Estimated by a model fitted to DFT

| Formula | Space group | Case | Theory | Remark | Result |
|---|---|---|---|---|---|
| zinc-blende ZnS | F-43m | Ga on Zn's site next to La on Zn's site | ML-estimated HSE | - | pair binding energy (neutral pair from neutral constituents, > 0 is attractive) 1.03 eV |
| BN | F-43m | Ge on B's site next to Mg on B's site | surrogate HSE | - | pair binding energy (Ge_B^• + Mg_B′ → (Ge_B-Mg_B)^×, > 0 is attractive) 0.58 eV |
| wurtzite GaN | P63mc | C on Ga's site next to interstitial Ga | ML-predicted HSE | shallow levels aren't counted | trap level Et − Ev (+/0) 2.88 eV |
| rhombohedral lithium tantalate | - | interstitial silver diffusion, neutral charge state | ML-estimated HSE | - | migration barrier 0.73 eV |
| α-quartz silica | - | interstitial nitrogen diffusion, 3+ charge state | estimated r²SCAN | - | migration barrier 1.29 eV |
| θ-alumina | - | interstitial rhenium diffusion, neutral charge state | estimated r²SCAN | - | migration barrier 0.69 eV |
| ZnO (zinc oxide) | - | H_i–Li_i pair | estimated HSE | - | pair binding energy (Fermi level in the middle of the gap, > 0 is attractive) -0.34 eV |
| HfZrO4 (HZO) | #7 | La_Hf–Na_i pair, chemically ordered alloy | ML-predicted HSE | shallow levels aren't counted | trap depth Ec − Et (0/2-) 0.27 eV |